Rough figures, taken from calculations and perturbed at random

According to approximate HSE06, N on C's site next to S on C's site in 4H-SiC (P63mc) has a binding energy (positive if they attract) (between neutral defects) of 0.2 eV.

According to approximate HSE06, the complex formed by a missing Mo atom and Ti on the Mo site in 2H-MoS2 (P63/mmc, #194) has a binding energy (positive if they attract) (between neutral defects) of 0.49 eV.

According to approximate HSE06, the complex formed by interstitial O and S on the O site in monoclinic HfO2 (P21/c, #14) has a binding energy (positive if they attract) (Fermi level at the conduction band's bottom) of 0.56 eV.

According to approximate HSE06, S on Si's site next to Sb on Si's site in diamond cubic Si (Fd-3m) has a binding energy (positive if they attract) (between neutral defects) of 0.59 eV.